Within an ML model of a dielectric-dependent hybrid with spin–orbit coupling, KTaO3/AgTaO3, coherently strained to (001)-oriented BiGa0.75Sc0.25O3 (remark: this method failed a lab check) is found to have an electron barrier from the first layer into the second of 0.22 eV. CaxPb1−xSnO3 (x = 0.5)/BaxSr1−xTiO3 (x = 0.5), coherently strained to (001)-oriented SrHfO3 was studied in an ML model of a dielectric-dependent hybrid with spin–orbit coupling (remark: this method failed a lab check), where its electron barrier from the first layer into the second equals -0.33 eV. Within an ML model of a dielectric-dependent hybrid with spin–orbit coupling, BiAlxSc1−xO3 (x = 0.75)/BaSnO3, coherently strained to (001)-oriented SrTiO3 (remark: this method failed a lab check) is found to have an electron barrier from the first layer into the second of -0.67 eV. Within an ML model of a dielectric-dependent hybrid with spin–orbit coupling, SrZr0.5Hf0.5O3/SrSnO3 on GdScO3(001) (remark: this method failed a lab check) is found to have an electron barrier from the first layer into the second of -1.87 eV. β-(InxGa1−x)2O3 (x = 0.125)/β-Al0.25In0.25Ga1.5O3, coherently strained to (−201)-oriented β-Al1.25In0.25Ga0.5O3 was studied in an ML model of a dielectric-dependent hybrid with spin–orbit coupling (remark: this method failed a lab check), where its electron barrier from the first layer into the second equals 0.16 eV. Within an ML model of a dielectric-dependent hybrid with spin–orbit coupling, PbTiO3/AgTa0.5Nb0.5O3 on KTaO3(001) (remark: this method failed a lab check) is found to have an electron barrier from the first layer into the second of -0.12 eV. Ca0.5Pb0.5Zr0.75Ti0.25O3/La0.5Y0.5ScO3 on LaScO3(001) was studied in an ML model of a dielectric-dependent hybrid with spin–orbit coupling (remark: this method failed a lab check), where its electron barrier from the first layer into the second equals 1.79 eV. β-Al1.25In0.5Ga0.25O3/β-Al0.25In0.25Ga1.5O3 on β-Ga2O3(001) was studied in an ML model of a dielectric-dependent hybrid with spin–orbit coupling (remark: this method failed a lab check), where its electron barrier from the first layer into the second equals -0.41 eV.